Estimates for ideal, clean interfaces

Within ML-estimated r²SCAN+rVV10, I4/mmm ZrH2(101) on Pnma ThSe2(101) (remark: this method failed a lab check: work of separation) is found to have a work of separation of 0.8 J/m². a hexagonal AlN(0001)A/rhombohedral La4Ti3O12(0001) stack was studied in ML-estimated r²SCAN+rVV10, where its work of separation equals 2.05 J/m². Fm-3m SnF3(110) on R-3m Sr2NI(10-14) was studied in ML-estimated r²SCAN+rVV10, where its work of separation equals 0.78 J/m². F-43m GaP(110) on P4/nmm LaCuOS(001) was studied in ML-estimated r²SCAN+rVV10, where its work of separation equals 0.98 J/m². a cubic CoSi2(110)/monoclinic AlNbO4(110) stack was studied in ML-estimated r²SCAN+rVV10 (remark: this method failed a lab check: work of separation), where its work of separation equals 1.32 J/m². Within ML-estimated r²SCAN+rVV10, a hexagonal Hf(10-11)/hexagonal NiAs(10-11) stack is found to have a work of separation of 4.02 J/m². a cubic Co2MnSi(111)/hexagonal SrIn2P2(0001) stack was studied in ML-estimated r²SCAN+rVV10 (remark: this method failed a lab check: work of separation), where its work of separation equals 3.35 J/m². Within ML-estimated r²SCAN+rVV10, Fm-3m CaF2(111) on F-43m GaN(111)B is found to have a work of separation of 1.17 J/m². Within ML-estimated r²SCAN+rVV10, a rhombohedral Pt3Te4(0001)/orthorhombic ScSi(111) stack is found to have a work of separation of 0.99 J/m². P-3m1 Sc2C(01-11) on I4/mcm Hf2Ge(101) was studied in ML-estimated r²SCAN+rVV10, where its work of separation equals 2.56 J/m². an orthorhombic Ga(111)/cubic Ir3Ge7(110) stack was studied in ML-estimated r²SCAN+rVV10, where its work of separation equals 2.1 J/m². Within ML-estimated r²SCAN+rVV10, a cubic MgAg(111)/cubic CuBr(111)A stack (remark: this method failed a lab check: work of separation) is found to have a work of separation of 1.32 J/m².